This document contains no calculations or measurements, only machine-learned estimates of what each named method would give. Some random noise has been added.

As for Nb substituting for Ge immediately neighbouring Hf on the Si sublattice in SiGe, the binding energy (separated minus paired, all defects neutral) with surrogate HSE06 comes out at 1.7 eV.
Based on surrogate HSE06, the pair binding energy (energy of the isolated neutral defects minus that of the neutral pair) for the Sb_Ge substitutional defect directly beside a single Li interstitial in Ge is estimated at about 0.4 eV.
Next is the Sn(100)/wurtzite-type ZnO(10-10) boundary decorated with F impurities at 3.4e14 cm⁻² (remark: this method failed a lab check: a work of adhesion's change between two substrates), where surrogate r2SCAN+rVV10 puts the relaxed separation work at 1.2 J/m².
Note that the surrogate HSE06 pairing energy (isolated neutral defects minus neutral pair, positive if bound) for a pair of adjacent defects in WSe2 (P63/mmc) comprising P substituting for Se and Cl occupying one Se site is 1.5 eV.
For the nearest-neighbour configuration of substitutional Se on the Ge site and the Pt interstitial in germanium, surrogate HSE06 gives the neutral-pair binding energy as 1.1 eV.
Here the segregation energy per dopant atom for the PdGa/Si(110) heterointerface hosting an interstitial Co atom (remark: an idealized interface) is given by surrogate r2SCAN as -1.70 eV.
Evaluating the pair binding energy (neutral charge states, negative if unbound) for an extra Mn atom between lattice sites as a nearest neighbour of interstitial Mn in Ge (Fd-3m) with surrogate HSE06 gives 2.4 eV.
As for one Si atom in place of a host Ge atom at the interface of WNi4 (relaxed from COD 1523560) on Ge(111) (remark: an idealized interface), the interfacial segregation energy with surrogate r2SCAN comes out at about -0.6 eV.
The table lists the surrogate r2SCAN work of separation for N-ended antiperovskite-type Ti3AlN(001) coated with Pb(001), with 8.2e14 atoms/cm² of S at the boundary (remark: not checked against measurements) as 0.47 J/m2.
We report the surrogate r2SCAN best-site segregation energy (interface minus semiconductor interior) for Ni at an interstitial site at the interface that Ge(001) forms with Al (remark: an idealized interface) as -2.22 eV.
The table lists the surrogate HSE06 complex binding energy (sum of the two neutral formation energies minus that of the neutral pair) for a defect pair in SiGe (F-43m) with F at an interstitial site next to Ru at a site normally held by Si as about 1.1 eV.
The predicted best-site segregation energy (interface minus semiconductor interior) for the amorphous AlO1.29N0.14/Si(001) heterointerface hosting an interstitial Mo atom (remark: an idealized interface; a learned potential made the glass), using surrogate r2SCAN, is 0.2 eV.
For rock salt-type KCl(001) covered first with 13.7 B atoms per square nanometre and then with Au(111) (remark: not checked against measurements), we find the surrogate r2SCAN relaxed separation energy per unit area to be 0.1 J/m2.
What does surrogate r2SCAN give for the dopant segregation energy (best interface site relative to the semiconductor interior, negative if the interface is preferred) of the S_i defect located at the Si(111)/Hf3Si2 (U3Si2 type) boundary (remark: an idealized interface)? -2.27 eV.
